Surrogate-model predictions

| crystal | symmetry | case | method | remark | result |
|---|---|---|---|---|---|
| monoclinic HfO2 | - | Ta-on-Hf substitution in the first coordination shell of substitutional Ti on the Hf site | ML-estimated HSE06 | - | complex binding energy, Ta_Hf(0) + Ti_Hf(-1) → Ta_Hf–Ti_Hf(-1) 0.12 eV |
| hafnon, HfSiO4 | - | complex of substitutional Ag on the Si sublattice and a Si atom occupying a Hf site | estimated HSE06 | - | binding energy (positive if they attract) (Ag_Si(+1) + Si_Hf(+1) → Ag_Si–Si_Hf(+2)) 1.17 eV |
| zinc-blende CdTe | - | Re_int in charge state +2 | estimated HSE06 | - | rate-limiting migration barrier 1.12 eV |
| C | Fd-3m | Be_i-F_i pair | ML-estimated HSE06 | - | energy released by the reaction Be_i(+1) + F_i(-1) → Be_i–F_i(0) 1.92 eV |
| anatase TiO2 | - | nearest-neighbor pair of interstitial nitrogen and interstitial chromium | estimated HSE06 | - | binding energy for all-neutral constituents 1.83 eV |
| silicon | - | 1NN complex of interstitial Cu with one Ni atom in an interstitial position | ML-HSE06 | shallow levels aren't counted | ε(+1/0) referenced to the valence band edge 0.97 eV |
| zinc-blende InP | F-43m | vacancy of In next to interstitial C | ML-predicted HSE06 | - | association energy for v_In(-2) + C_i(+1) → v_In–C_i(-1) 3.22 eV |
| wurtzite BeO | - | S occupying one O site and the F-on-O substitution side by side | ML-predicted HSE06 | shallow levels aren't counted | +3/+2 level relative to the VBM 0.47 eV |
| SiO2 | - | +1 state of interstitially diffusing Pt, α-quartz | surrogate r2SCAN | - | migration energy 0.54 eV |
| wurtzite GaN | - | F on N's site next to a vacancy of N | ML-estimated HSE06 | - | binding energy of the complex formed via F_N(+2) + v_N(+1) → F_N–v_N(+3) -0.69 eV |
| cubic Y2O3 | Ia-3 | nearest-neighbour configuration of a single H interstitial and interstitial Cl | ML-HSE06 | shallow levels aren't counted | transition level above valence band (+1/0) 2.15 eV |
| rhombohedral LaAlO3 | - | nearest-neighbour pair of the Be interstitial and K at a site normally held by La | ML-predicted HSE06 | - | binding energy in the neutral charge state 9.41 eV |